(10-11)-oriented Cu2MgTe2 surface in R-3m, from the bulk band edges by ML-r²SCAN -> IP 4.40 eV